1. Hf<sub>3</sub>Mg<sub>20</sub>Sc<sub>9</sub> [P4/mmm, no. 123]: ML-HSE06 predicted band gap E<sub>g</sub> 0.00 eV
2. single-layer ZrS<sub>2</sub>/Cu(111) interface: ML-r²SCAN+rVV10 with HSE06 band edges (remark: this method failed a lab check) E<sub>c</sub> − E<sub>F</sub> at the interface 0.33 eV
3. orthorhombic Pb<sub>2</sub>OClF(010)/cubic SrO(100) interface: ML-r²SCAN+rVV10 (remark: this method failed a lab check) ideal work of separation 0.32 J m⁻²
4. In0.0625Ga0.9375As/Al0.6875Ga0.3125As0.6875Sb0.3125 on InP(001): ML-HSE06 + spin-orbit coupling (remark: this method failed a lab check) valence band step from Al<sub>0.6875</sub>Ga<sub>0.3125</sub>As<sub>0.6875</sub>Sb<sub>0.3125</sub> to In<sub>0.0625</sub>Ga<sub>0.9375</sub>As 0.15 eV
5. Ru(0001) on NbN(110): ML-r²SCAN+rVV10 (remark: this method failed a lab check) ideal work of separation 4.26 J m⁻²
6. KCaAcBr<sub>6</sub> [P-31c, no. 163]: ML-r²SCAN+rVV10 hole eff. mass 5.4 m_0
7. YSc<sub>2</sub>GaRuAu<sub>2</sub> [P3m1, no. 156]: ML-r²SCAN unscreened plasma frequency 3.09 eV
8. tetragonal BiOCl(001)/cubic RbGeI<sub>3</sub>(100): ML-r²SCAN+rVV10 with HSE06 band edges valence band step from RbGeI<sub>3</sub> to BiOCl -3.60 eV
9. RbNa3Li12Si4O16 [I4/m]: ML-r²SCAN low-frequency dielectric constant 8.7
10. TiV<sub>2</sub>WO<sub>10</sub> [P2<sub>1</sub>, no. 4], v<sub>O</sub> migration, ion charge: -2, path: the easiest: ML-r²SCAN+U on a learned potential's paths migration energy ΔE<sub>m</sub> 0.91 eV
11. Y<sub>8</sub>Pd<sub>2</sub>Cu [C2/m, no. 12]: ML-PBEsol predicted band gap E<sub>g</sub> 0.00 eV
12. Te<sub>0.74</sub>Ta<sub>0.26</sub>O<sub>x</sub> glass: ML-HSE06 (remark: a learned potential made the glass) predicted E<sub>g</sub> (with band tails) 3.52 eV